Crystal, Symmetry, System, Theory, Remark, Result
NiP5O14, "P21/c, monoclinic", -, ML-r2SCAN+U, -, hole effective mass 11.5 m0
c-BN(001) contacted by Er3Si5, -, -, ML-r2SCAN, -, energy per unit interface area 2.86 J/m2
β-Ga2O3/β-Al1.25In0.5Ga0.25O3 on β-Al0.5Ga1.5O3(001), -, -, an ML model of a dielectric-dependent hybrid + spin-orbit coupling, this method failed a lab check, conduction band offset Ec(β-Al1.25In0.5Ga0.25O3) − Ec(β-Ga2O3) 0.40 eV
β-AlGaO3/β-(Al0.75Ga0.25)2O3 grown on β-Al1.25In0.5Ga0.25O3(−201), -, -, an ML model of a dielectric-dependent hybrid + spin-orbit coupling, this method failed a lab check, valence band offset Ev(β-AlGaO3) − Ev(β-Al1.5Ga0.5O3) 0.18 eV
NaP, P212121, O on P's site, ML-HSE06, further charges may be stable, (+1/0) level relative to the valence band maximum 0.38 eV
amorphous Fe74La14P12 oxide, -, -, ML-r2SCAN+rVV10, a learned potential made the glass, modulus of elasticity 83 GPa
Mg4Zr2Pt9Rh9, R-3m, -, ML-r2SCAN, -, E_form -0.58 eV atom⁻¹
K2Au(IO3)5, "Cmc21, orthorhombic", carriers: electrons, ML-HSE06 with spin-orbit coupling where it matters, -, electron effective mass 3.0 m0